Properties predicted by machine learning for possibly hypothetical materials (not first-principles results)

| Crystal | Space group | Theory | Hole mass [mₑ] |
|---|---|---|---|
| BaCd(O2)2 | P21/c | ML-r2SCAN+U | 2.55 |
| MnNa2GeF6 | R3, no. 146 | ML-r2SCAN+U | 5.4 |